Pd3PtZn4 (P21/m, #11), neutral point defect V_{Pd}, Pd-rich by ML-r²SCAN → formation enthalpy 1.46 eV